Formula  Symmetry  System  Method  Result
WCaON2  Pna2_1, #33  -  ML-rev-vdW-DF2  predicted band gap 1.09 eV
Y3SbP  Pnma, #62  -  ML-r2SCAN+rVV10  plasma frequency 1.80 eV
Ga2Pd3S2  R-3m, #166  (10-14) facet  ML-PBEsol  work function 4.88 eV
Sc2Si2S7  Fd-3m  (110) surface, from the bulk band edges  ML-HSE06  ionization energy 6.54 eV